{"formula": "Rh(IO3)3", "sg": "R-3", "xc": "ML-r²SCAN+rVV10", "vibrational energy at 0 K [meV atom⁻¹]": 67.0}
{"formula": "LiCu2BN2O10H2", "sg": "P212121", "xc": "ML-r²SCAN shifted to the HSE06 gap", "RI (long-wavelength limit)": 1.72}
{"formula": "Zr2ScN3", "sg": "P4/nmm", "case": "neutral V_{N}", "xc": "ML-r2SCAN", "ΔM_tot per vacancy [μB]": 0.001}
{"formula": "Zr6Cu5Zn", "sg": "Immm", "case": "(103) surface", "xc": "ML-r2SCAN", "isotropic surface stress f (tensile positive) [N/m]": 1.91}
{"formula": "NaCrSnSe4", "sg": "Pm", "case": "at 300 K", "xc": "ML-r²SCAN+rVV10", "frequency below which phonons contribute 50% of κ_L [cm⁻¹]": 46.5}
{"formula": "AuRu9Zn5", "sg": "P3m1", "xc": "ML-r2SCAN", "lowest unscreened intraband plasma energy over electric-field directions [eV]": 2.15}
{"formula": "Al2SeF4", "sg": "C2/m", "xc": "ML-HSE06", "estimated band gap with SOC [eV]": 3.92}
{"formula": "Be4CrSrO10", "sg": "P4/ncc", "xc": "ML-HSE06", "estimated min. direct gap [eV]": 2.99}